{"formula": "ZnIn2S4", "sg": "No. 82", "case": "(110) facet, from the bulk band edges", "xc": "ML-hybrid DFT (HSE06)", "VBM depth below vacuum [eV]": 7.25}